Estimates, from a fitted model

# ML-estimated band-gap energy [electron volts]; ML-estimated melting temperature T_m [K]; ML-estimated bulk modulus [GPa]
C4Cl5CrO8 | 2.20, 410, 11.1
Dy2Be2SiO7 (space group P-42_1m) | 6.83, 2001, 179
Y0.2Ga1.8CuO4 (space group Fd-3m) | 2.50, 1648, 190
KZrAgSe3 (space group Cmcm) | 1.19, 1211, 35.3
SnP2 | 0.88, 930, 52
CuBiOCl2 | 1.72, 844, 51
FeAsS3 | 1.13, 898, 32.9
KSb3O8 | 3.49, 1597, 93
K2HfMo3O12 | 3.55, 1290, 33.5
Cu(V3S4)2 | 0.41, 1579, 101
HBiSeO | 1.30, 833, 52
Nd2F0.3Cl0.7CN3 (space group Cmmm) | 3.11, 1648, 89
NdNbN2O | 1.82, 2050, 184
MgB2O3F2 (space group P31m) | 8.95, 1142, 100
Li2.4Na0.6VO4 | 3.75, 1173, 56
Be2As0.92Sb0.08 | 1.24, 1534, 88
Cd3Se3F10 | 4.28, 756, 40.2
K2ZnSn3Se8 (space group P212121) | 1.99, 863, 18.9
SrHg2Sb2 | 0.13, 878, 42.1
Nb0.05Zr0.95Se2 | 0.94, 1631, 36.5
Ag3AsSe4 | 0.93, 824, 39.3
AgBI3Br | 3.31, 468, 12.6
Ca3BaNb2O9 (space group P63/m) | 4.22, 2010, 98
Cd0.97Mg0.03Te | 1.58, 1266, 41.2